- Ba4CaO5 in I4/m, (210) surface: ML-r²SCAN+rVV10 valence band maximum below the vacuum level 3.3 eV
- triclinic InAlSnO5 in P-1, no. 2, (010)-oriented surface: ML-r²SCAN+rVV10 valence band maximum below the vacuum level 7.2 eV
- trigonal Sr3Er2Ru12O36 in P-3m1, no. 164, (10-10)-oriented surface: ML-r²SCAN (remark: 4f levels left out) valence band maximum below the vacuum level 5.7 eV
- rhombohedral ZnAlSbSe in R3m, no. 160, (11-20)-oriented surface: ML-r²SCAN valence band maximum below the vacuum level 5.2 eV
- orthorhombic NaCd2F5 in Cmcm, no. 63, (102)-oriented surface: ML-r²SCAN valence band maximum below the vacuum level 7.8 eV
- trigonal TiGaSi2C3N in P3m1, no. 156, (01-13)-oriented surface: ML-r²SCAN valence band maximum below the vacuum level 5.0 eV
- Rb2CaO2 in C2/c, (131) surface: ML-r²SCAN+rVV10 valence band maximum below the vacuum level 2.4 eV
- monoclinic Na2Fe3Ge6Rh2O20 in P2_1, no. 4, (130)-oriented surface: ML-r²SCAN+U valence band maximum below the vacuum level 5.7 eV
- Ag3NbSe2S2 in P-43m, (210) surface: ML-r²SCAN+rVV10 valence band maximum below the vacuum level 5.0 eV
- tetragonal Y2Bi4O8Te in P4/mmm, no. 123, (110)-oriented surface: ML-r²SCAN+rVV10 valence band maximum below the vacuum level 4.3 eV
- orthorhombic Cs2AgF4 in Cmce, no. 64, (100)-oriented surface: ML-r²SCAN valence band maximum below the vacuum level 4.5 eV
- hexagonal RbSbO3 in P6_322, no. 182, (0001)-oriented surface: ML-r²SCAN valence band maximum below the vacuum level 3.8 eV
- orthorhombic SrNiO2 in Cmcm, no. 63, (010)-oriented surface: ML-r²SCAN+U valence band maximum below the vacuum level 2.5 eV
- tetragonal RbO3 in P-42_1m, no. 113, (101)-oriented surface: ML-r²SCAN valence band maximum below the vacuum level 4.4 eV
- orthorhombic Ba3Mn7O10 in Pmmn, no. 59, (100)-oriented surface: ML-r²SCAN+U+rVV10 valence band maximum below the vacuum level 3.1 eV
- monoclinic SrSnSe2 in C2/m, no. 12, (31-1)-oriented surface: ML-r²SCAN+rVV10 valence band maximum below the vacuum level 4.1 eV
- monoclinic Sc12Sb2O21 in P2/c, no. 13, (100)-oriented surface: ML-r²SCAN+U valence band maximum below the vacuum level 5.7 eV
- Y4Ga2O9 in P21/c, (10-1) surface: ML-r²SCAN valence band maximum below the vacuum level 5.7 eV
- tetragonal SmBi2O4Br in P4/mmm, no. 123, (110)-oriented surface: ML-r²SCAN (remark: 4f levels left out) valence band maximum below the vacuum level 5.8 eV
- triclinic Yb2Y2Te3Se2S2 in P-1, no. 2, (011)-oriented surface: ML-r²SCAN valence band maximum below the vacuum level 5.4 eV
- tetragonal Ca3Ta2Te7S in I4_1/a, no. 88, (121)-oriented surface: ML-r²SCAN valence band maximum below the vacuum level 5.3 eV
- orthorhombic AlTeF in Cmcm, no. 63, (010)-oriented surface: ML-r²SCAN valence band maximum below the vacuum level 6.0 eV
- orthorhombic TeO2 in P2_12_12_1, no. 19, (120)-oriented surface: ML-r²SCAN valence band maximum below the vacuum level 6.3 eV
- Li2MgBr4 in Imma, (101) surface: ML-r²SCAN valence band maximum below the vacuum level 6.9 eV
- trigonal Zn5TeSe4 in P3m1, no. 156, (0001)-oriented surface: ML-r²SCAN+rVV10 valence band maximum below the vacuum level 5.5 eV
- Na8Ag8YBi7Br40 in P-1, (102) surface: ML-r²SCAN valence band maximum below the vacuum level 6.4 eV
- AcI3 in P21/m, (001) surface: ML-r²SCAN+rVV10 valence band maximum below the vacuum level 6.8 eV
- monoclinic MgGa2SnN4 in Pc, no. 7, (010)-oriented surface: ML-r²SCAN+rVV10 valence band maximum below the vacuum level 5.3 eV
- orthorhombic Mg2NbN3 in Amm2, no. 38, (021)-oriented surface: ML-r²SCAN valence band maximum below the vacuum level 4.6 eV
- trigonal V2Te3I4 in P-3m1, no. 164, (20-21)-oriented surface: ML-r²SCAN+D4 valence band maximum below the vacuum level 5.5 eV
- cubic LaPoF in P2_13, no. 198, (100)-oriented surface: ML-r²SCAN valence band maximum below the vacuum level 4.6 eV
- rhombohedral BaSi(BO3)2 in R-3, no. 148, (21-31)-oriented surface: ML-r²SCAN valence band maximum below the vacuum level 6.2 eV